## As5P9N6 (P-1, triclinic)
ML-r2SCAN+rVV10 results
Young's modulus: 55 GPa

## Ir3Zn2Si (Cmmm, orthorhombic)
ML-r2SCAN results
absorptive part of the interband relative permittivity at 2 eV: 14